Estimates only: a machine-learned model predicted what each named method would give, and no value below is a calculation or measurement. Some random noise has been added.

For a vacant site bordered by three Mg and one Se in substitutional positions in germanium, the vacancy-dopant cluster binding energy (amount by which the neutral cluster lies below all its isolated neutral parts) at the ML-estimated HSE06 level of theory is 5.2 eV.
Next is the vacancy-centred As3MgV cluster in Ge, where ML-estimated HSE06 puts the total neutral-cluster binding energy at 6.3 eV.
The ML-estimated HSE06 prediction for the vacancy-dopant cluster binding energy (amount by which the neutral cluster lies below all its isolated neutral parts) of a vacancy decorated with two Si and two Sb on adjacent substitutional sites in germanium is about 2.78 eV.
With ML-estimated HSE06, the stepwise interstitial binding energy for the defect in germanium made by adding the Li_i defect to the vacancy-dopant cluster Bi4V (remark: all defects neutral) is 0.8 eV.
In this work, the neutral-state binding energy for an interstitial Zn atom in the first coordination shell of an extra Au atom between lattice sites in SiGe, ordered as zinc blende (the real alloy is random) at the ML-estimated HSE06 level is 1.18 eV.
ML-estimated HSE06 predicts the neutral-state binding energy for Cr occupying one Ge site immediately neighbouring one Ag atom in an interstitial position in Ge (Fd-3m) to be about 1.49 eV.
Density functional theory with ML-estimated HSE06 puts the pairing energy (isolated neutral defects minus neutral pair, positive if bound) for Re on the Si sublattice with the N interstitial as its nearest neighbour in SiGe (F-43m) at 1.99 eV.
Applied to a defect pair in silicon with an interstitial Pt atom next to the Ti interstitial, ML-estimated HSE06 gives the neutral-pair binding energy (positive when the pair is more stable than its separate neutral parts) as about 0.94 eV.
The entry for Ru at an interstitial site trapped by a dopant-vacancy complex of composition NV in Ge records the ML-estimated HSE06 interstitial trapping energy (energy before capture minus energy after, neutral charge states throughout) as about 3.6 eV.
